Machine-learning estimates for materials that may not exist (not first-principles results):

| formula | method | valence offset (film less substrate) [eV] |
|---|---|---|
| SiO2(110) (I-42d) with a CaCN2(01-12) (R-3m) overlayer | ML-r2SCAN+rVV10 with HSE06 band edges | 3.03 |
| I4/mmm Cs2HgO2(101) on Pm-3m LaAlO3(110) | ML-r2SCAN+rVV10 with HSE06 band edges | 1.53 |
| BN(0001) (P6_3/mmc) with an AlGaAs2(100) (P-4m2) [zincblende (110)] overlayer | ML-r2SCAN+rVV10 with HSE06 band edges | 1.44 |
| Cu2GeS3(010) (Cc) with an InGaO3(0001) (P6_3/mmc) overlayer | ML-r2SCAN+rVV10 with HSE06 band edges | -2.87 |